Estimated by a model fitted to DFT

Im-3m Fe(110) on P63/mmc InGaO3(10-10); surrogate r2SCAN+rVV10 (remark: this method failed a lab check: work of separation); work of separation 2.12 J/m²
film of LuPd(110) [Pm-3m] on YSi2(001) [I41/amd]; surrogate r2SCAN+rVV10; work of separation 2.44 J/m²